Estimated by a model fitted to DFT

zircon-type HfSiO4, single Ni atom replacing Si and P at a site normally held by O on neighbouring sites by ML-predicted HSE06 (remark: shallow levels aren't counted) => energy of the +3/+2 transition above the valence band top 1.98 eV
hexagonal La2O3 (space group P-3m1), P-on-O substitution in the first coordination shell of a single W atom replacing La by estimated HSE06 (remark: shallow levels aren't counted) => ε(-3/-4) − E_V 5.09 eV
bixbyite In2O3, Lu-on-In substitution as a nearest neighbour of a single Ge atom replacing In by surrogate HSE06 => pair binding energy (Ge_In(+1) + Lu_In(0) → Ge_In–Lu_In(+1)) 0.05 eV
HfO2 (space group Pca21), B occupying one Hf site with Sc substituting for Hf as its nearest neighbour by ML-HSE06 => complex binding energy with E_F at the conduction band's bottom -0.23 eV